According to ML-HSE06 + SOC, CdS0.3125Se0.6875/AlAs0.4375Sb0.5625 on ZnTe(001) (remark: this method failed a lab check) has a VBO (first layer relative to the second layer) of -1.11 eV.
According to ML-HSE06 + SOC, the GaP/In$_{0.625}$Al$_{0.375}$As heterojunction (substrate: GaP(001)) (remark: this method failed a lab check) has a VBO (first layer relative to the second layer) of -0.71 eV.
At the ML-HSE06 + SOC level, the In$_{0.3125}$Ga$_{0.6875}$Sb/In$_{0.1875}$Al$_{0.8125}$As$_{0.5}$Sb$_{0.5}$ heterojunction (substrate: In$_{0.25}$Al$_{0.75}$Sb(001)) (remark: this method failed a lab check) shows a VBO (first layer relative to the second layer) of 0.44 eV.
At the ML-HSE06 + SOC level, the Zn$_{0.125}$Cd$_{0.875}$Te/In$_{0.8125}$Ga$_{0.1875}$As heterojunction (substrate: Cd$_{0.5625}$Mg$_{0.4375}$Te(001)) (remark: this method failed a lab check) shows a VBO (first layer relative to the second layer) of -0.39 eV.